Estimated by a model fitted to DFT

| Compound | Space group | System | Theory | Remark | Result |
|---|---|---|---|---|---|
| diamond cubic silicon | Fd-3m, No. 227 | substitutional Te next to a Mn interstitial | ML-estimated DFT-HSE06 | - | complex binding energy for E_F at midgap (positive if bound) 0.36 eV |
| monoclinic zirconia | P21/c, No. 14 | Zr-site Ge next to a Cr interstitial | ML-estimated DFT-HSE06 | shallow levels aren't counted | (2+/3+) defect level below the bottom of the conduction band 3.32 eV |